ML-r²SCAN gives Ca$_{3}$Mg$_{3}$Ti$_{2}$Tl$_{3}$Zn$_{30}$ in C2/m a bulk modulus of 72 GPa.

an ML model of the study of adsorption in HSE06 (starting from r²SCAN+rVV10's structures) predicts that the (1 1 0) surface of AlCu$_{5}$ in Cmmm has a COOH adsorption energy (HSE06) of -0.82 eV.

ML-r²SCAN+rVV10 with HSE06 band edges gives the Al (110)/ML WSSe (Se side down) contact (remark: this method failed a lab check) an n-type barrier height of 0.69 eV.

ML-RPBE predicts that the (0 0 1) surface of Mn$_{5}$MoRu$_{6}$ in Immm has a DFT-RPBE adsorption energy E$_{ads}$ of N of -1.08 eV.

ML-r²SCAN predicts that LiAg in P2/m has a bulk modulus of 43.2 GPa.

ML-r²SCAN predicts that a pair of Mg_Zr and Zr_Mg antisite defects in MgN$_{2}$Zr in Pna2$_{1}$ (charge: 0) has a swap energy ΔE$_{swap}$ for two nearby atoms of 1.00 eV.

an ML model of the study of a defect (r²SCAN, against HSE06's band edges) predicts that hydrogen in an interstitial position in Ge$_{2}$O$_{6}$Sn in P4$_{2}$/mnm (remark: further charges may be stable) has a ΔH$_{f}$ of the defect at E$_{F}$ = E$_{VBM}$ + E$_{g}$/2 in its most favorable growth limit of -0.20 eV.

ML-r²SCAN+rVV10 gives Cl$_{2}$F$_{14}$N$_{14}$Tl in C2/c an electron effective mass of 16.5 m₀.

ML-r²SCAN gives InRbSe$_{2}$ in I4/mcm an electron effective mass of 0.30 m₀.

an ML model of a learned potential gives amorphous 67.5SiO$_{2}$–27.4Al$_{2}$O$_{3}$–5.1TiO$_{2}$ (mol%) a mass density (ρ) of 2.43 g/cc.

ML-r²SCAN gives ErPtIn5 intermetallic in P4/mmm a G-modulus of 28.4 GPa.

ML-r²SCAN predicts that the (0 0 1) surface of BaIr$_{2}$La$_{8}$Rh$_{2}$Sn in Pnma has a surface energy σ of 0.60 J m-2.

ML-r²SCAN+rVV10 with HSE06 band edges predicts that a Hf (10$\bar{1}$0) (P6$_{3}$/mmc)/TiO$_{2}$ (100) (P4$_{2}$/mnm) stack (remark: this method failed a lab check) has an n-type barrier height of 0.39 eV.

ML-HSE06 gives interstitial Se in Zn14Ga4Se5S15 in Pnnm (remark: further charges may be stable) a (+/0) CTL above the VBM of 0.60 eV.

ML-r²SCAN+rVV10 gives the (0 1 1) surface of KPtRb in Pnma an ionization potential (IP) of 2.45 eV.

ML-r²SCAN predicts that AlMgZn$_{3}$ in Cmcm has a predicted energy gap of 0.00 eV.

ML-r²SCAN predicts that CaNb$_{2}$O$_{8}$Th in I$\bar{4}$ has a formation enthalpy of -3.39 eV per atom.

ML-r²SCAN gives the (10-2) surface of Ba3Lu3ReTeO14 in P21 a surface energy σ of 1.00 J m-2.

ML-r²SCAN gives B$_{2}$CDyRh$_{2}$ in I4/mmm a G-modulus of 54 GPa.

ML-RPBE gives the (100) surface of YNbZn in P4/nmm a DFT-RPBE adsorption energy E$_{ads}$ of F of -2.56 eV.

ML-r²SCAN+rVV10 with HSE06 band edges predicts that the Mg (10$\bar{1}$0)/ML MoSSe (Se side down) contact (remark: this method failed a lab check) has an n-type barrier height of 0.55 eV.

ML-r²SCAN+rVV10 predicts that amorphous Si$_{0.38}$Zr$_{0.23}$Hf$_{0.21}$Zn$_{0.18}$O$_{1.192}$N$_{0.419}$ (remark: a learned potential made the glass) has an elastic modulus of 123 GPa.

an ML model of the study of adsorption in HSE06+D4 (starting from r²SCAN's structures) predicts that the (1 0 0) surface of CoRh$_{2}$Si in P4$_{2}$/mmc has an adsorption energy of hydrogen from HSE06 with the D4 dispersion correction of -0.74 eV.

ML-r²SCAN+rVV10 gives RbTbS$_{2}$ (10$\bar{1}$4) (R$\bar{3}$m) on SnO$_{2}$ (101) (P4$_{2}$/mnm) (remark: this method failed a lab check) an interface separation energy of 1.01 J m-2.